## BaPbHfTiS6 (P21/m), Cu on Pb's site, in the growth that favours it most
ML-r2SCAN with HSE06 band edges results
remark: further charges may be stable
midgap formation energy: 0.80 eV

## ThPI (R-3m), S_I defect
an ML model of the study of a defect (r2SCAN+rVV10, against HSE06's band edges) results
remark: further charges may be stable
ΔHf of the defect at EF = E_VBM + Eg/2 in its most favorable growth limit: 0.90 eV

## GaSiAsS (P3m1), As_i defect, under the most favorable growth conditions for the defect
ML-r2SCAN+rVV10 with HSE06 band edges results
remark: further charges may be stable
midgap formation energy: 2.45 eV

## NpBr4F (I4/m), S on Br's site, in the growth that favours it most
ML-r2SCAN with HSE06 band edges results
remark: further charges may be stable
midgap formation energy: 1.37 eV

## ZnGa3ON3 (P1), Fe on Ga's site
an ML model of the study of a defect (r2SCAN, against HSE06's band edges) results
remark: further charges may be stable
ΔHf of the defect at EF = E_VBM + Eg/2 in its most favorable growth limit: 1.27 eV

## hafnium sulfide HfS2 (P-3m1), F_S defect, under the most favorable growth conditions for the defect
ML-r2SCAN+rVV10 with HSE06 band edges results
remark: further charges may be stable
midgap formation energy: 0.22 eV

## Na3UGe2Se6 (C2/m), C on Se's site, in the growth that favours it most
ML-r2SCAN+rVV10 with HSE06 band edges results
remark: further charges may be stable
midgap formation energy: 3.88 eV

## francium thorium molybdenum oxide Fr4ThMo4O16 (C2/c), Mo_Th defect, under the most favorable growth conditions for the defect
ML-r2SCAN with HSE06 band edges results
remark: further charges may be stable
midgap formation energy: 1.32 eV

## barium selenide BaSe2 (P6_3/mmc), N_Se defect, under the most favorable growth conditions for the defect
ML-r2SCAN with HSE06 band edges results
remark: further charges may be stable
midgap formation energy: 4.11 eV

## LaSiP3 (P2_1/c), H_i defect, under the most favorable growth conditions for the defect
ML-r2SCAN with HSE06 band edges results
remark: further charges may be stable
midgap formation energy: 1.07 eV

## La2O2Te (I4/mmm), Se on Te's site, in the growth that favours it most
ML-r2SCAN with HSE06 band edges results
remark: further charges may be stable
midgap formation energy: -0.11 eV

## Ag2CuPSe4 (I-4), Al_i defect
an ML model of the study of a defect (r2SCAN, against HSE06's band edges) results
remark: further charges may be stable
ΔHf of the defect at EF = E_VBM + Eg/2 in its most favorable growth limit: 3.13 eV

## BBiO3 (Pnma), B vacancy, in the growth that favours it most
ML-r2SCAN with HSE06 band edges results
remark: further charges may be stable
midgap formation energy: 1.94 eV

## AsP5 (Cm), S_P defect, under the most favorable growth conditions for the defect
ML-r2SCAN+rVV10 with HSE06 band edges results
remark: further charges may be stable
midgap formation energy: 1.04 eV

## calcium magnesium zinc phosphide Ca2Mg2Zn5P6 (P-1), Mn_Ca defect
an ML model of the study of a defect (r2SCAN, against HSE06's band edges) results
remark: further charges may be stable
ΔHf of the defect at EF = E_VBM + Eg/2 in its most favorable growth limit: 0.57 eV

## zinc tin oxide ZnSnO3 (R3c), Li_Zn defect, under the most favorable growth conditions for the defect
ML-r2SCAN with HSE06 band edges results
remark: further charges may be stable
midgap formation energy: 1.18 eV

## lanthanum aluminum oxide LaAlO3 (R-3c), N_O defect, under the most favorable growth conditions for the defect
ML-r2SCAN with HSE06 band edges results
remark: further charges may be stable
midgap formation energy: 1.44 eV

## Bi2MnScO6 (C2/c), Pb on Bi's site, in the growth that favours it most
ML-r2SCAN with HSE06 band edges results
remark: further charges may be stable
midgap formation energy: 0.13 eV

## SiC (P63mc), N on C's site, in the growth that favours it most
ML-r2SCAN with HSE06 band edges results
remark: further charges may be stable
midgap formation energy: 0.17 eV

## Zn2SeS (P-4m2), O_Se defect, under the most favorable growth conditions for the defect
ML-r2SCAN with HSE06 band edges results
remark: further charges may be stable
midgap formation energy: 0.79 eV

## strontium tungsten oxide Sr3WO6 (R-3), Nb_W defect, under the most favorable growth conditions for the defect
ML-r2SCAN with HSE06 band edges results
remark: further charges may be stable
midgap formation energy: 0.32 eV

## calcium zinc tungsten nitride CaZn2WN4 (Pbca), S_N defect
an ML model of the study of a defect (r2SCAN, against HSE06's band edges) results
remark: further charges may be stable
ΔHf of the defect at EF = E_VBM + Eg/2 in its most favorable growth limit: 2.11 eV

## barium strontium tungsten oxide Ba2SrWO6 (R-3), Nb_W defect, under the most favorable growth conditions for the defect
ML-r2SCAN with HSE06 band edges results
remark: further charges may be stable
midgap formation energy: 0.27 eV

## Sb16Se21S3 (P-1), H_i defect
an ML model of the study of a defect (r2SCAN+rVV10, against HSE06's band edges) results
remark: further charges may be stable
ΔHf of the defect at EF = E_VBM + Eg/2 in its most favorable growth limit: 0.98 eV

## Y3VB7Rh3O22 (Pbam), O_i defect, under the most favorable growth conditions for the defect
ML-r2SCAN with HSE06 band edges results
remark: further charges may be stable
midgap formation energy: 2.84 eV

## CdGeAsP (Cc), H_i defect, under the most favorable growth conditions for the defect
ML-r2SCAN with HSE06 band edges results
remark: further charges may be stable
midgap formation energy: 1.33 eV

## Sn2(SO4)3 (P-1), As_O defect, under the most favorable growth conditions for the defect
ML-r2SCAN+rVV10 with HSE06 band edges results
remark: further charges may be stable
midgap formation energy: 3.23 eV

## Al4GeSiTe2 (I-42m), I_Te defect
an ML model of the study of a defect (r2SCAN, against HSE06's band edges, with one trapped carrier's self-interaction removed) results
remark: further charges may be stable
ΔHf of the defect at EF = E_VBM + Eg/2 in its most favorable growth limit: 0.86 eV

## TiZr3O8 (I-42m), interstitial Ti, in the growth that favours it most
ML-r2SCAN with HSE06 band edges results
remark: further charges may be stable
midgap formation energy: -0.84 eV

## BeZnSi2As4 (I-4), Lu on Si's site
an ML model of the study of a defect (r2SCAN, against HSE06's band edges) results
remark: further charges may be stable
ΔHf of the defect at EF = E_VBM + Eg/2 in its most favorable growth limit: 1.88 eV

## indium tin oxide In2SnO5 (Cmcm), Sb_Sn defect, under the most favorable growth conditions for the defect
ML-r2SCAN with HSE06 band edges results
remark: further charges may be stable
midgap formation energy: -1.55 eV

## potassium lithium beryllium arsenide KLiBe2As2 (P-3m1), H_i defect
an ML model of the study of a defect (r2SCAN, against HSE06's band edges) results
remark: further charges may be stable
ΔHf of the defect at EF = E_VBM + Eg/2 in its most favorable growth limit: 1.37 eV